Estimated by a model fitted to DFT

Compound	Space group	Case	Method	Remark	Result
Si (silicon)	-	C interstitial adjacent to interstitial Si	ML-estimated HSE06	-	E_bind for (C_i-Si_i) (q = 0) from C_i (q = 0) + Si_i (q = 0) (positive means attraction) 3.27 eV
monoclinic zirconium dioxide	P21/c	Ta at the Zr position adjacent to a Li interstitial	ML-estimated HSE06	shallow levels aren't counted	donor level (0/+) below Ec 0.31 eV
GaP (gallium phosphide)	-	vacancy-assisted diffusion of substitutional B on Ga sites, triply negative	ML-HSE06	-	migration barrier 2.46 eV
rhombohedral LAO	R-3c	Ca at the La position adjacent to Hf at the Al position	ML-predicted HSE06	shallow levels aren't counted	double donor level (+/2+) above Ev 0.02 eV
3C-SiC	F-43m	Al on C's site next to P on Si's site	surrogate HSE06	shallow levels aren't counted	donor level (0/+) above Ev 0.9 eV
monoclinic ordered Hf0.5Zr0.5O2	Pc	Te at the O position adjacent to a Co interstitial, compositionally ordered alloy	surrogate HSE06	-	E_bind for (Te_O-Co_i) (q = +1) from Te_O (q = 0) + Co_i (q = +1) (positive means attraction) 0.48 eV
monoclinic gallium(III) oxide	-	N at the O position adjacent to a Co interstitial	estimated HSE06	-	E_bind for (N_O-Co_i) (q = 0) from N_O (q = -1) + Co_i (q = +1) (positive means attraction) 0.68 eV
GaN (gallium nitride)	-	Te_i migration, net charge +4	ML-predicted HSE06	-	migration barrier 1.84 eV
wurtzite beryllium oxide	-	Nb at the Be position adjacent to a Li interstitial	surrogate HSE06	-	E_bind for neutral pair from neutral constituents (positive means attraction) 2.88 eV
theta-aluminum oxide	C2/m	Cd at the Al position adjacent to N at the O position	ML-predicted HSE06	-	E_bind for (Cd_Al-N_O) (q = +3) from Cd_Al (q = +1) + N_O (q = +2) (positive means attraction) 1.98 eV
monoclinic hafnia	P21/c	Cu at the Hf position adjacent to a N interstitial	surrogate HSE06	-	E_bind for (Cu_Hf-N_i) (q = -4) from Cu_Hf (q = -3) + N_i (q = -1) (positive means attraction) 0.01 eV
cassiterite (tin dioxide)	-	N at the O position adjacent to a Mn interstitial	estimated HSE06	-	E_bind for neutral pair from neutral constituents (positive means attraction) 1.42 eV
monoclinic InGaZnO4 (IGZO)	P2/m	B at the In position adjacent to W at the In position, compositionally ordered alloy	ML-HSE06	shallow levels aren't counted	triple donor level (2+/3+) above Ev 2.16 eV
quartz (silica)	P3221	Al at the Si position adjacent to a vacancy on the Si sublattice	ML-HSE06	-	E_bind for (Al_Si-V_Si) (q = -3) from Al_Si (q = -1) + V_Si (q = -2) (positive means attraction) -0.62 eV
β-silicon nitride	-	vacancy-assisted diffusion of substitutional Ga on N sites, singly negative	ML-estimated HSE06	-	migration barrier 4.68 eV
GaSb (gallium antimonide)	-	W_i migration, net charge 0	ML-r2SCAN	-	migration barrier 1.07 eV
AlN (aluminum nitride)	-	Sc at the Al position adjacent to a vanadium interstitial	ML-HSE06	shallow levels aren't counted	triple donor level (2+/3+) below Ec 4.18 eV
bixbyite indium(III) oxide	-	B at the In position adjacent to a N interstitial	ML-estimated HSE06	shallow levels aren't counted	triple donor level (2+/3+) above Ev 0.7 eV
α-quartz GeO2	P3121	N on O's site next to interstitial Mn	estimated HSE06	shallow levels aren't counted	donor level (0/+) above Ev 3.77 eV
cubic C (carbon)	Fd-3m	substitutional P impurity adjacent to a substitutional Sb impurity	surrogate HSE06	-	E_bind for neutral pair from neutral constituents (positive means attraction) 0.36 eV
wurtzite ZnO	P63mc	Hf on Zn's site next to interstitial N	ML-predicted HSE06	-	E_bind for (Hf_Zn-N_i) (q = +2) from Hf_Zn (q = +2) + N_i (q = 0) (positive means attraction) 0.42 eV
hexagonal boron nitride	-	Ge at the B position adjacent to Ta at the B position	estimated HSE06	shallow levels aren't counted	double acceptor level (2−/−) above Ev 5.48 eV
diamond-cubic Ge	Fd-3m	O on Ge's site next to interstitial Na	ML-HSE06	-	E_bind for Fermi level at the valence band maximum (positive means attraction) 0.31 eV